formula  symmetry  functional  result
Zr₃AlZn₂Co₉Cu  P1̄  ML-r2SCAN, quasi-harmonic to first order  average linear CTE at 300 K (r2SCAN) 10.5 ppm/K
Ac₃CuTe₅  Cmcm  ML-r2SCAN, quasi-harmonic to first order  average linear CTE at 300 K (r2SCAN) 14.8 ppm/K
BaUZrO₆  P3̄1c  ML-r2SCAN  mean linear CTE at 300 K 7.5 ppm/K
NbZn6Mo  Pmc21  ML-r2SCAN, quasi-harmonic to first order  average linear CTE at 300 K (r2SCAN) 13.0 ppm/K
Pt₂RhC₂  P3̄m1  ML-r2SCAN, quasi-harmonic to first order  average linear CTE at 300 K (r2SCAN) 7.7 ppm/K
Ca₃GeC  Pm3̄m  ML-r2SCAN  mean linear CTE at 300 K 13.5 ppm/K
TiHfO4  I41/a  ML-r2SCAN  mean linear CTE at 300 K 7.5 ppm/K
NaOs₄Zn₈  I4/mmm  ML-r2SCAN, quasi-harmonic to first order  average linear CTE at 300 K (r2SCAN) 11.5 ppm/K
Ga₃SiPtO₇  P4/n  ML-r2SCAN, quasi-harmonic to first order  average linear CTE at 300 K (r2SCAN) 4.4 ppm/K
CsSnHg₈Pd₃  P4̄m2  ML-r2SCAN+rVV10, quasi-harmonic to first order  average linear CTE at 300 K (r2SCAN) 20.5 ppm/K
TiSiB  Pmmm  ML-r2SCAN, quasi-harmonic to first order  average linear CTE at 300 K (r2SCAN) 8.1 ppm/K
Sc₃Sb₂S₂  Fm3̄m  ML-r2SCAN  mean linear CTE at 300 K 12.5 ppm/K
Sr₂IrPd₃Sn₄  P4̄m2  ML-r2SCAN, quasi-harmonic to first order  average linear CTE at 300 K (r2SCAN) 13.1 ppm/K
Bi₈VSb₇O₃₂  P1̄  ML-r2SCAN, quasi-harmonic to first order  average linear CTE at 300 K (r2SCAN) 7.7 ppm/K
full-Heusler Ru₂MnGe  -  ML-r2SCAN  mean linear CTE at 300 K 8.4 ppm/K
YIn₂Sn  P4/mmm  ML-r2SCAN, quasi-harmonic to first order  average linear CTE at 300 K (r2SCAN) 18.5 ppm/K
ScTiS  Cmmm  ML-r2SCAN, quasi-harmonic to first order  average linear CTE at 300 K (r2SCAN) 9.6 ppm/K
Al₄V₂O₉  P3̄c1  ML-r2SCAN+U  mean linear CTE at 300 K 6.2 ppm/K
PtGeO₄  I4₁/amd  ML-r2SCAN, quasi-harmonic to first order  average linear CTE at 300 K (r2SCAN) 3.3 ppm/K
In₂SiGeC₂  P2₁2₁2₁  ML-r2SCAN, quasi-harmonic to first order  average linear CTE at 300 K (r2SCAN) 6.0 ppm/K
Cs₁₆Np₂BrO₂₄  P1̄  ML-r2SCAN, quasi-harmonic to first order  average linear CTE at 300 K (r2SCAN) 25.8 ppm/K
Ca₃Al₂N₄  Pnna  ML-r2SCAN  mean linear CTE at 300 K 8.9 ppm/K
Ga₂RuO₅  Pc  ML-r2SCAN, quasi-harmonic to first order  average linear CTE at 300 K (r2SCAN) 5.8 ppm/K
Zr₃Te₂S₄  P3̄c1  ML-r2SCAN+rVV10  mean linear CTE at 300 K 13.4 ppm/K
Cs₄Co₃CuO₄  Pnma  ML-r2SCAN  mean linear CTE at 300 K 21.4 ppm/K
Ho₂TeS₂  P3̄m1  ML-r2SCAN  mean linear CTE at 300 K 9.6 ppm/K
SrCu₃Ag₂Se₉  Cmm2  ML-r2SCAN+rVV10  mean linear CTE at 300 K 13.7 ppm/K
La₄Y₆Mn₂Ni₂O₂₁  P1  ML-r2SCAN, quasi-harmonic to first order  average linear CTE at 300 K (r2SCAN) 9.2 ppm/K
LiI  Fm-3m  ML-r2SCAN+rVV10, quasi-harmonic to first order  average linear CTE at 300 K (r2SCAN) 36.6 ppm/K
BaSrBe4Si9N16  R3  ML-r2SCAN, quasi-harmonic to first order  average linear CTE at 300 K (r2SCAN) 3.8 ppm/K
YNbN₂  R3m  ML-r2SCAN, quasi-harmonic to first order  average linear CTE at 300 K (r2SCAN) 5.6 ppm/K
K₅Ce₂ScGe₂O₁₂  C2/c  ML-r2SCAN  mean linear CTE at 300 K 12.7 ppm/K